1. orthorhombic AGGS [Imma, #74]: ML-DFT (r2SCAN) (remark: without LO-TO splitting) highest Γ-point phonon frequency 378 1/cm
2. orthorhombic K2Ge2H3Cl3 [Pnma, #62]: ML-DFT (r2SCAN) (remark: without LO-TO splitting) highest Γ-point phonon frequency 1950 1/cm
3. rhombohedral HgMg4Te5 [R3m, #160]: ML-r²SCAN+rVV10 (remark: without LO-TO splitting) highest Γ-point phonon frequency 289 1/cm
4. monoclinic tristrontium tungstate [P2_1/c, #14]: ML-DFT (r2SCAN) (remark: without LO-TO splitting) highest Γ-point phonon frequency 792 1/cm
5. rhombohedral V2Mn2K2Se7S2 [R3m, #160]: ML-r²SCAN+rVV10 (remark: without LO-TO splitting) highest Γ-point phonon frequency 393 1/cm
6. orthorhombic Ga2Mg2SeS4 [Amm2, #38]: ML-DFT (r2SCAN) (remark: without LO-TO splitting) highest Γ-point phonon frequency 426 1/cm
7. hexagonal MnNd4OS6 [P6_3mc, #186]: ML-DFT (r2SCAN) (remark: without LO-TO splitting) highest Γ-point phonon frequency 421 1/cm
8. triclinic Be4RbCs3Sb3P [P1, #1]: ML-r²SCAN+rVV10 (remark: without LO-TO splitting) highest Γ-point phonon frequency 725 1/cm
9. hexagonal W3Ti12Zr4 [P-6m2, #187]: ML-DFT (r2SCAN) (remark: without LO-TO splitting) highest Γ-point phonon frequency 284 1/cm
10. monoclinic Ge2Ga2O7 [P2_1/m, #11]: ML-hybrid DFT (HSE06) (remark: without LO-TO splitting) highest Γ-point phonon frequency 977 1/cm
11. orthorhombic SnSrCuO4 [P2_12_12_1, #19]: ML-DFT (r2SCAN) (remark: without LO-TO splitting) highest Γ-point phonon frequency 688 1/cm
12. triclinic C22H42N4NiO6 [P-1, #2]: ML-DFT (r2SCAN) (remark: without LO-TO splitting) highest Γ-point phonon frequency 3240 1/cm
13. rhombohedral VLiB3 [R-3m, #166]: ML-DFT (r2SCAN) (remark: without LO-TO splitting) highest Γ-point phonon frequency 1056 1/cm
14. monoclinic BiInLaSb [C2/m, #12]: ML-DFT (r2SCAN) (remark: without LO-TO splitting) highest Γ-point phonon frequency 166 1/cm
15. triclinic WCrO4 [P-1, #2]: ML-DFT (r2SCAN) (remark: without LO-TO splitting) highest Γ-point phonon frequency 809 1/cm
16. BiCaO2F [P4mm]: ML-DFT (r2SCAN) (remark: without LO-TO splitting) highest Γ-point phonon frequency 527 1/cm
17. monoclinic SnBeAsP [Cc, #9]: ML-DFT (r2SCAN) (remark: without LO-TO splitting) highest Γ-point phonon frequency 566 1/cm
18. orthorhombic ReNa5N4 [Pmmn, #59]: ML-r²SCANh (remark: without LO-TO splitting) highest Γ-point phonon frequency 954 1/cm
19. monoclinic LaCa2NaS4 [P2/m, #10]: ML-DFT (r2SCAN) (remark: without LO-TO splitting) highest Γ-point phonon frequency 289 1/cm
20. monoclinic CrNi4LiO6 [C2/m, #12]: ML-r²SCAN+U (remark: without LO-TO splitting) highest Γ-point phonon frequency 586 1/cm
21. rhombohedral YGdNa2Se4 [R-3m, #166]: ML-DFT (r2SCAN) (remark: without LO-TO splitting) highest Γ-point phonon frequency 213 1/cm
22. monoclinic RuAcO4 [C2/c, #15]: ML-DFT (r2SCAN) (remark: without LO-TO splitting) highest Γ-point phonon frequency 731 1/cm
23. tetragonal LiNaSeO4 [I-4, #82]: ML-DFT (r2SCAN) (remark: without LO-TO splitting) highest Γ-point phonon frequency 874 1/cm
24. schafarzikite (FeSb2O4): ML-hybrid DFT (HSE06) (remark: without LO-TO splitting) highest Γ-point phonon frequency 737 1/cm
25. trigonal PtSe2O6F2 [P-3, #147]: ML-r²SCAN+rVV10 (remark: without LO-TO splitting) highest Γ-point phonon frequency 895 1/cm
26. monoclinic SnPO4 [C2, #5]: ML-r²SCAN+rVV10 (remark: without LO-TO splitting) highest Γ-point phonon frequency 1154 1/cm
27. cubic BiRb3 [Fm-3m, #225]: ML-r²SCAN+rVV10 (remark: without LO-TO splitting) highest Γ-point phonon frequency 105 1/cm
28. FeNb2O7 [P1]: ML-r²SCAN+U (remark: without LO-TO splitting) highest Γ-point phonon frequency 925 1/cm
29. triclinic ZrAgO3 [P-1, #2]: ML-DFT (r2SCAN) (remark: without LO-TO splitting) highest Γ-point phonon frequency 665 1/cm
30. BaTbIn2NiSb4 [Imma]: ML-DFT (r2SCAN) (remark: without LO-TO splitting) highest Γ-point phonon frequency 201 1/cm
31. hexagonal Co2BaP2 [P-6m2, #187]: ML-DFT (r2SCAN) (remark: without LO-TO splitting) highest Γ-point phonon frequency 367 1/cm
32. orthorhombic YBS3 [Cmc2_1, #36]: ML-r²SCAN+rVV10 (remark: without LO-TO splitting) highest Γ-point phonon frequency 793 1/cm